Surrogate-model predictions for known or invented materials:

## CsAlTe<sub>2</sub> [C2/m]
ML-hybrid DFT (HSE06) results
predicted band gap: 2.8 eV

## Zr5Rh2O9 [P321]
ML-hybrid DFT (HSE06) results
predicted band gap: 1.1 eV